Surrogate-model predictions

{"formula": "La2BiO2(103) (I4/mmm) with a Gd2BiO2(001) (I4/mmm) overlayer", "xc": "ML-predicted r²SCAN+rVV10", "work of separation [J m-2]": 1.66}
{"formula": "ZrGe2(010) (Cmcm) with a ZrTe(11-20) (P-6m2) overlayer", "xc": "ML-predicted r²SCAN+rVV10", "work of separation [J m-2]": 2.31}
{"formula": "TaRuSb(110) (F-43m) with a TmNiSb(100) (F-43m) overlayer", "xc": "ML-predicted r²SCAN+rVV10", "work of separation [J m-2]": 2.68}
{"formula": "Ag(100) (Fm-3m) with a ZrB2(10-11) (P6/mmm) overlayer", "xc": "ML-predicted r²SCAN+rVV10", "work of separation [J m-2]": 2.4}
{"formula": "Ba2ZnN2(101) (I4/mmm) with a GdNbO4(010) (C2/c) overlayer", "xc": "ML-predicted r²SCAN+rVV10", "work of separation [J m-2]": 0.5}
{"formula": "YNiBi(110) (F-43m) with a RuGa2(111) (Fddd) overlayer", "xc": "ML-predicted r²SCAN+rVV10", "work of separation [J m-2]": 1.89}
{"formula": "Cmcm ZrSi2(021) on Pnma Ir2Si(100)", "xc": "ML-predicted r²SCAN+rVV10", "work of separation [J m-2]": 4.54}
{"formula": "TiO2(101) (I41/amd) with a Fe4N(110) (Pm-3m) overlayer", "xc": "ML-predicted r²SCAN+rVV10", "remark": "this method failed a lab check: work of separation", "work of separation [J m-2]": 2.02}
{"formula": "BaWO4(001) (I41/a) with a RuB2(001) (Pmmn) overlayer", "xc": "ML-predicted r²SCAN+rVV10", "remark": "this method failed a lab check: work of separation", "work of separation [J m-2]": 0.93}
{"formula": "Bi2Te2Se(0001) (R-3m) with a SiGe(110) (F-43m) overlayer", "xc": "ML-predicted r²SCAN+rVV10", "work of separation [J m-2]": 0.37}
{"formula": "Cu2CdSiSe4(010) (Pmn21) with an AgCuS(100) (Cmcm) overlayer", "xc": "ML-predicted r²SCAN+rVV10", "work of separation [J m-2]": 0.46}
{"formula": "Mo2N(100) (anti-anatase type) with a Pt(111) overlayer", "xc": "ML-predicted r²SCAN+rVV10", "remark": "this method has passed no lab check, and failed one on pairs that react", "work of separation [J m-2]": 4.01}
{"formula": "CuAl2(110) (I4/mcm) with an Ag2F(10-10) (P-3m1) overlayer", "xc": "ML-predicted r²SCAN+rVV10", "work of separation [J m-2]": 2.47}
{"formula": "PbF2(110) (Fm-3m) with a LaAlO3(10-14) (R-3c) overlayer", "xc": "ML-predicted r²SCAN+rVV10", "work of separation [J m-2]": 1.24}
{"formula": "I41/a BaAu2O4(100) on Pna21 MgGeN2(100)", "xc": "ML-predicted r²SCAN+rVV10", "work of separation [J m-2]": 2.1}
{"formula": "Ni3B(001) (Pnma) with a CrB(111) (Cmcm) overlayer", "xc": "ML-predicted r²SCAN+rVV10", "work of separation [J m-2]": 4.88}